Estimates from a network trained on simulations for known or invented materials (not simulated directly):

According to ML-r²SCAN+rVV10 with HSE06 band edges, hexagonal Ti3SiC2(0001) deposited on InSe(0001) (P-6m2) (remark: this method failed a lab check) has an n-type barrier height of 0.6 eV.

According to ML-r²SCAN+rVV10, amorphous Ga0.1Ge0.69Si0.17As0.04 (remark: a learned potential made the glass) has a Young's modulus of 85 GPa.

At the ML-r²SCAN level, the YPd3–AlGaAs2(001) interface shows a γ_int of 0.3 J/m2.

According to ML-HSE, the Si_Sr defect in N2SiSr (space group Pna21) (remark: further charges may be stable) has a (0/-1) CTL above the VBM of 3.2 eV.